Task: estimate the ML-r²SCAN result for the (301) surface of orthorhombic Ta3W2B in #63.
Answer: surface energy 3.35 J m⁻²

Task: estimate the ML-r²SCAN result for the (0001) surface of Tl2Mg2S5 in P-3m1.
Answer: surface energy 0.05 J m⁻²

Q: What does ML-r²SCAN give for the (101) surface of orthorhombic LiAlTc2N4 in #58?
A: The surface energy is 2.05 J m⁻².

Task: estimate the ML-r²SCAN+rVV10 result for the (100) surface of monoclinic AuRhPd4 in #10.
Answer: surface energy 1.93 J m⁻²

Task: estimate the ML-r²SCAN+rVV10 result for the (101) surface of tetragonal Ca3HfPd4 in #123.
Answer: surface energy 1.18 J m⁻²

Q: What does ML-r²SCAN give for the (203) surface of tetragonal V5RhPt4 in #123?
A: The surface energy is 2.45 J m⁻².

Q: What does ML-r²SCAN give for the (011) surface of orthorhombic Ca5Cr3O14 in #41?
A: The surface energy is 0.52 J m⁻².

Task: estimate the ML-r²SCAN result for the (11-1) surface of monoclinic Bi2Zr4O11 in #15.
Answer: surface energy 0.87 J m⁻²